(01-12) Mg$_{2}$SrP$_{2}$ surface in P-3m1 | ML-r2SCAN | E$_{ads}$(H) from r2SCAN 0.7 eV
amorphous La67Mg19Hf9Al5 oxide | ML-r2SCAN (remark: a learned potential made the glass) | static relative permittivity 23
Au$_{3}$Pt$_{3}$Mg$_{2}$ in Pmmm, neutral vacancy on the Pt sublattice (VPt), platinum chemical potential at its upper limit | ML-r2SCAN | ΔE$_{f}$ 1.1 eV
Ag$_{2}$Pd$_{3}$La in P6/mmm | ML-r2SCAN | free-carrier plasma frequency 4.1 eV
Ge3Si in P-4m2 | ML-r2SCAN | mean linear CTE at room temperature 5 ×10⁻⁶ K⁻¹
UAg$_{2}$LiS$_{4}$ in P2/m | ML-r2SCAN+rVV10 | incompressibility 58 GPa
TcSc$_{3}$C$_{4}$ in Fmmm | ML-r2SCAN | shear modulus 125 GPa
yttrium dodecaboride (110)/silicon(111) interface | ML-r2SCAN+rVV10 (remark: this method failed a lab check) | work of separation (WoS) 3.1 J/m²
WIr on ZnO(0001) | ML-r2SCAN with HSE06 band edges (remark: this method failed a lab check) | φ$_{Bn}$ -0.2 eV
FeNbGe in C2/m | ML-r2SCAN (remark: without LO-TO splitting) | ω$_{max}$(Γ) 301 cm-1
melt-quenched amorphous Ga$_{8}$As$_{11}$Sb$_{14}$Se$_{67}$ | ML-r2SCAN+D3 (remark: a learned potential made the glass) | form. energy -0.2 eV/atom
YOF in R-3m, Se-on-F substitution (SeF), in the growth regime where the defect forms most readily | ML-r2SCAN with HSE06 band edges (remark: further charges may be stable) | defect formation energy at mid-gap 3.3 eV
(001) AgNaSe surface in P4/nmm, from the bulk band edges | ML-r2SCAN+rVV10 | valence band maximum below the vacuum level 3.4 eV
molybdenum mononitride (10-10) contact to terbium nitride (100) | ML-r2SCAN+rVV10 with HSE06 band edges (remark: this method failed a lab check; 4f levels left out) | φ$_{Bn}$ -0.2 eV
Sr2ScCo3As4 in P4/mbm | ML-r2SCAN | free-carrier plasma frequency 2.7 eV
GaAs/Si0.09375Ge0.90625 on GaAs(001) | ML-HSE06 with spin–orbit coupling (remark: this method failed a lab check) | valence band discontinuity ΔE$_{v}$ (positive if higher in the first layer) -0.5 eV